Learned estimates of DFT results for possibly hypothetical materials (not first-principles results).

Calculations on a-Nb16.3Ga12.4Ti3.9O67.3 with ML-r2SCAN+rVV10 (remark: a learned potential made the glass) yield a gravimetric density of 4.49 g/cc.
With ML-r2SCAN+rVV10, we obtain for amorphous Pd oxynitride with 45% N (remark: a learned potential made the glass) a gravimetric density of 5.98 g/cc.
Calculations on TaHfZr amorphous alloy (atomic ratio Ta:Hf:Zr = 71:22:7) with ML-DFT (r2SCAN) (remark: a learned potential made the glass) yield a gravimetric density of 14.69 g/cc.
Calculations on amorphous La66Si27Pb7 oxide with ML-r2SCAN+rVV10 (remark: a learned potential made the glass) yield a gravimetric density of 5.71 g/cc.
Calculations on a-Bi25.6Ti7.5Zr4.5O62.4 with ML-r2SCAN+rVV10 (remark: a learned potential made the glass) yield a gravimetric density of 7.53 g/cc.
Calculations on a-Y31.9Mg10.1O58 with ML-r2SCAN+rVV10 (remark: a learned potential made the glass) yield a gravimetric density of 4.75 g/cc.
Calculations on amorphous hafnium zinc tungsten oxide (Hf0.8Zn0.14W0.06O1.92) with ML-r2SCAN+rVV10 (remark: a learned potential made the glass) yield a gravimetric density of 8.90 g/cc.
With ML-r2SCAN+rVV10, we obtain for a-Zr16.7Hf13.3Ge3.3O66.7 (remark: a learned potential made the glass) a gravimetric density of 6.99 g/cc.
With ML-r2SCAN+rVV10, we obtain for amorphous S37Sb25Se38 (remark: a learned potential made the glass) a gravimetric density of 4.20 g/cc.
Calculations on Co-Fe-B-Ta metallic glass (21 at.% Fe, 17 at.% B and 7 at.% Ta, balance Co) with ML-DFT (r2SCAN) (remark: a learned potential made the glass) yield a gravimetric density of 9.20 g/cc.
With ML-r2SCAN+rVV10, we obtain for a-Si19Te14.3O66.7 (remark: a learned potential made the glass) a gravimetric density of 3.85 g/cc.
Calculations on CoCrB amorphous alloy (atomic ratio Co:Cr:B = 71:7:22) with ML-DFT (r2SCAN) (remark: a learned potential made the glass) yield a gravimetric density of 8.14 g/cc.
Calculations on a-Ta20.6P8O71.4 with ML-r2SCAN+rVV10 (remark: a learned potential made the glass) yield a gravimetric density of 5.99 g/cc.
With ML-r2SCAN+rVV10, we obtain for a-Al20.4Bi9.7P7.1O62.8 (remark: a learned potential made the glass) a gravimetric density of 4.77 g/cc.
With ML-r2SCAN+rVV10, we obtain for a-Al13.5Hf11.4Ta6.2Zr3.5O65.5 (remark: a learned potential made the glass) a gravimetric density of 6.80 g/cc.
With ML-r2SCAN+rVV10, we obtain for a-Hf–Si–B–O–N (15.6 at.% Hf, 10.5 at.% Si, 10.1 at.% B, 56.8 at.% O and 7 at.% N) (remark: a learned potential made the glass) a gravimetric density of 5.53 g/cc.
With ML-r2SCAN+rVV10, we obtain for amorphous Si44Al39B17 oxide (remark: a learned potential made the glass) a gravimetric density of 2.39 g/cc.
With ML-r2SCAN+rVV10, we obtain for a-Y18.3Si17.2Al1.1O63.4 (remark: a learned potential made the glass) a gravimetric density of 3.95 g/cc.
Calculations on amorphous Nb50Ti21Hf19Zr10 oxide with ML-r2SCAN+rVV10 (remark: a learned potential made the glass) yield a gravimetric density of 5.30 g/cc.
Calculations on amorphous In39La25Hf25Si11 oxide with ML-r2SCAN+rVV10 (remark: a learned potential made the glass) yield a gravimetric density of 6.88 g/cc.
With ML-r2SCAN+rVV10, we obtain for amorphous Ga45Si7Ge5Te43 (remark: a learned potential made the glass) a gravimetric density of 5.23 g/cc.
With ML-r2SCAN+rVV10, we obtain for a-GeAsP (atomic ratio Ge:As:P = 9:20:71) (remark: a learned potential made the glass) a gravimetric density of 3.18 g/cc.
Calculations on amorphous Sb26As11Ge18Te45 with ML-r2SCAN+rVV10 (remark: a learned potential made the glass) yield a gravimetric density of 5.68 g/cc.
Calculations on AlSi amorphous alloy (atomic ratio Al:Si = 69:31) with ML-r2SCAN+rVV10 (remark: a learned potential made the glass) yield a gravimetric density of 3.42 g/cc.